Ce4ZrScNbRh5 (Immm) by ML-r²SCAN => reflectance (450 nm) 51 %
HfNb₂AlC₂ (#194) by ML-r²SCAN => reflectance (450 nm) 46 %
Ca2Pt3CuAl4 (P-4m2) by ML-r²SCAN => reflectance (450 nm) 64 %
Al₃V₂BTe₆Ru₆ (#164) by ML-r²SCAN => reflectance (450 nm) 47 %